compound	space group	case	functional	remark	result
SrZrO3/PbHfO3 on LaScO3(001)	-	-	an ML model of a dielectric-dependent hybrid + spin-orbit coupling	this method failed a lab check	conduction band offset Ec(PbHfO3) − Ec(SrZrO3) -1.24 eV
Ni2MnAl	Fm-3m	(211) surface	ML-DFT-r2SCAN	-	vacuum work function 4.27 eV
Ca7Ge6	Pnma	germanium vacancy diffusion, path: the easiest	ML-r2SCAN on a learned potential's paths	-	migration barrier 1.26 eV
Y5Mg5Ga3Sb2O20	R-3	-	ML-DFT-r2SCAN	-	electronic contribution to the dielectric constant 4.21